ML-HSE06 gives Sc₄Pd₃Pt₃O₁₅ in P2₁/m an electronic permittivity of 6.38.

ML-RPBE predicts that the (111) surface plane of NaAgO in Fm3̄m has an adsorption energy of C by RPBE of 3.71 eV.

ML-r²SCAN+rVV10 predicts that Sn2SrCaTe4 in P2/m has a mean electron effective mass of 0.30 m_e.

ML-BEEF-vdW, on RPBE's structures predicts that the (102) surface plane of TaNiRhPd in Pmmm has an adsorption energy of H by BEEF-vdW of -0.61 eV.

ML-HSE06+SOC gives the Hg₀.₂₅Zn₀.₇₅S₀.₀₆₂₅Te₀.₉₃₇₅/MgSe heterojunction grown on InAs(001) (remark: this method failed a lab check) a hole barrier from the first layer into the second of 1.76 eV.

ML-r2SCAN predicts that Fr₃RbTe₂O₈ in P3̄m1 has a hole mass of 10.5 m_e.

ML-r²SCAN+rVV10 with HSE06 band edges gives ZnV₂O₆(001)/TeO₃(0001) a valence offset (film less substrate) of 0.74 eV.

ML-r2SCAN gives the WGe₂–CdS(0001̄) interface an interface energy of 1.21 J/m².